These calculated values have been blurred a little, so none is exact

## InGaZnO4 in P2/m, complex of a N_O substitution and Si at a Ga site, an ordered alloy
approximate HSE06 results
thermodynamic charge transition level (+1/0) from the valence band: 1.69 eV

## α-Al2O3 in R-3c, nearest-neighbor pair of an oxygen interstitial and germanium in place of one aluminum atom
approximate HSE06 results
ε(+1/-1) above the valence band maximum: 4.11 eV

## β-Ga2O3, empty Ga lattice site next to a single F atom replacing O
approximate HSE06 results
ε(-1/-2) referenced to the valence band edge: 2.6 eV

## diamond cubic Si, one C atom in place of a host Si atom with a single Au atom replacing Si as its nearest neighbour
approximate HSE06 results
location of ε(+1/0) above the valence band edge: 0.32 eV

## cubic Sc2O3 in Ia-3, Zr_Sc-V_Sc pair
approximate HSE06 results
remark: the host may rearrange around Zr_Sc–v_Sc(+2); the host may rearrange around Zr_Sc–v_Sc(+1)
transition level above valence band (+2/+1): 0.49 eV

## low quartz (SiO2), single O interstitial and the As_Si substitutional defect on neighbouring sites
approximate HSE06 results
0/-1 charge-state transition energy above the VBM: 2.85 eV

## diamond, vacancy left by a missing C atom paired with one H atom in an interstitial position at nearest-neighbour distance
approximate HSE06 results
0/-1 level, VBM-referenced: 2.05 eV

## wurtzite ZnO, Li on Zn's site next to Na on Zn's site
approximate HSE06 results
ε(-1/-2) referenced to the valence band edge: 1.1 eV

## hexagonal La2O3, complex of interstitial oxygen and interstitial oxygen
approximate HSE06 results
(+2/0) level measured from the valence band maximum: 0.71 eV

## HfZrO4 in Pc, complex of an yttrium atom occupying a hafnium site and a vacant oxygen site, an ordered alloy
approximate HSE06 results
position of the -1/-3 level above the VBM: 5.33 eV

## monoclinic ZrO2 in P21/c, Ga replacing a Zr atom paired with substitutional Ti on the Zr sublattice
approximate HSE06 results
thermodynamic -1/-2 level above the valence band: 3.59 eV

## bixbyite In2O3 in Ia-3, N at a site normally held by O next to Al occupying one In site
approximate HSE06 results
transition level above valence band (+2/+1): 2.2 eV

## m-HfO2, single C atom replacing O next to a single C atom replacing O
approximate HSE06 results
remark: a level of C_O–C_O may be missing
-2/-4 level, VBM-referenced: 5.27 eV

## wurtzite GaN in P63mc, one C atom in place of a host N atom adjacent to a single Ge atom replacing Ga
approximate HSE06 results
transition level above valence band (+1/0): 0.45 eV

## 4H-SiC in P63mc, complex of substitutional Sc on the Si sublattice and Si substituting for C
approximate HSE06 results
+3/+1 ionization level above the VBM: 1.05 eV

## wurtzite AlN in P63mc, Hf on Al's site next to a vacancy of N
approximate HSE06 results
0/-1 ionization level above the VBM: 3.75 eV

## hexagonal GeO2, nearest-neighbor pair of a P atom occupying a Ge site and F on the O site
approximate HSE06 results
remark: F_O–P_Ge(0) has rearranged away from the named sites
+2/0 level relative to the VBM: 4.19 eV

## SiGe, ordered as zinc blende (the real alloy is random), B_Ge-V_Ge pair
approximate HSE06 results
remark: B_Ge–v_Ge(-1) can rearrange into a lower defect; B_Ge–v_Ge(-2) can rearrange into a lower defect
-1/-2 thermodynamic level (from VBM): 0.87 eV

## cubic BN, nearest-neighbor pair of a missing N atom and a vacancy on the B site
approximate HSE06 results
transition level above valence band (-1/-2): 2.23 eV

## ZnTe in F-43m, Cl on the Te site
approximate HSE06 results
remark: the host may rearrange around Cl_Te(-1)
ε(+1/-1) above the valence band maximum: 2.19 eV